Formula  Symmetry  System  Functional  E_vac − E_VBM [eV]
SrZnOTe  Cmc21  (110) surface  ML-r2SCAN  5.08